{"formula": "Sc5Ge3(10-11) deposited on GaP(100)", "xc": "ML-r2SCAN+rVV10 with HSE06 band edges", "remark": "this method failed a lab check", "Schottky barrier to the conduction band [eV]": 1.29}
{"formula": "SrO(100)/CuGaSe2(110)", "xc": "ML-r2SCAN+rVV10 with HSE06 band edges", "valence band offset Ev(SrO) − Ev(CuGaSe2) [eV]": -1.42}
{"formula": "amorphous Sb71Al29 oxide", "xc": "ML-r2SCAN+rVV10", "remark": "a learned potential made the glass", "volumetric mass density [g/cc]": 5.28}
{"formula": "C12H8CaN2O6", "sg": "P21/c", "xc": "ML-HSE06", "estimated band-gap energy [eV]": 3.83}
{"formula": "monoclinic BiLuO3", "sg": "C2/c, #15", "case": "paired Bi-on-Lu and Lu-on-Bi antisites, charge: 0", "xc": "ML-r²SCAN", "formation energy of a pair of neighbouring anti-site defects [eV]": 1.42}
{"formula": "orthorhombic Zn2Al2PN5", "sg": "Cmc21, #36", "xc": "ML-r2SCAN+rVV10", "ΔEf [eV atom⁻¹]": -1.00}
{"formula": "Fe in Cu at 600 K", "xc": "ML-r²SCAN", "ΔG_seg (bulk → GB) [eV]": -0.15}
{"formula": "monoclinic Sr2ZnAsN", "sg": "P21/m, #11", "xc": "ML-r2SCAN+rVV10", "shear modulus [GPa]": 36.2}
{"formula": "interface of Ga0.9375Al0.0625Sb with Mg0.875Hg0.125Se (substrate: InAs0.6875Sb0.3125(001))", "xc": "ML-HSE06+SOC", "remark": "this method failed a lab check", "conduction band offset Ec(Hg0.125Mg0.875Se) − Ec(Al0.0625Ga0.9375Sb) [eV]": 0.00}
{"formula": "single-layer GaTe on a Ti3C2Cl2 electrode", "xc": "ML-r2SCAN+rVV10 with HSE06 band edges", "remark": "this method failed a lab check", "Schottky barrier to the conduction band [eV]": 1.04}
{"formula": "MnFe4O7", "sg": "P1", "xc": "ML-HSE06", "high-frequency dielectric constant": 4.49}
{"formula": "orthorhombic Dy2ZrS5", "sg": "Pnma, #62", "xc": "ML-HSE06", "high-frequency dielectric constant": 7.67}